At the ML-r2SCAN+rVV10 with HSE06 band edges level, I-42d CuAlS2(110) on F-43m AlSb(110) shows a hole barrier from the film into the substrate of -0.98 eV.
At the ML-r2SCAN+rVV10 with HSE06 band edges level, F-43m AlP(110) on F-43m YNiBi(110) shows a hole barrier from the film into the substrate of -1.46 eV.
According to ML-r2SCAN+rVV10 with HSE06 band edges, AlInAs2(100) [zincblende (110)] covered by bismuth tetratitanate (100) has a hole barrier from the film into the substrate of -2.51 eV.
According to ML-r2SCAN+rVV10 with HSE06 band edges, AgLaOS(001) covered by Ba2HfS4(110), coincidence cell 2 has a hole barrier from the film into the substrate of -1.08 eV.